formula & symmetry & theory & shear modulus [GPa] \\
\hline
Hf₃Ta₂Sn₃ & Cm & ML-r²SCAN+rVV10 & 58 \\
In₄HfTi₃O₁₄ & Cm & ML-r²SCAN+U & 68 \\
TaFeGe2Rh4 & P-3m1 & ML-DFT-r2SCAN & 71 \\
Sb₈Se₉S₃ & P3₁21 & ML-r²SCAN+rVV10 & 15.7 \\
La₁₁GaSi₃Pt₆ & P4/mmm & ML-DFT-r2SCAN & 24.0 \\
Mg₁₇Cd₁₂ & I-43m & ML-DFT-r2SCAN & 22.3 \\
Be₂InAsTe₂ & Cmc2₁ & ML-r²SCAN+rVV10 & 35.5 \\
BaSc₂Al₉Ga₃Te₂₂ & P-1 & ML-DFT-r2SCAN & 14.1 \\
La₆SnCO₄ & P-31m & ML-DFT-r2SCAN & 43.0 \\
LaCr₃O₆ & Cmmm & ML-DFT-r2SCAN & 89 \\
Eu₃IrP₄ & Fddd & ML-r²SCAN+rVV10 & 41.9 \\
Gd₄Sn₃Se & Cmmm & ML-DFT-r2SCAN & 34.1 \\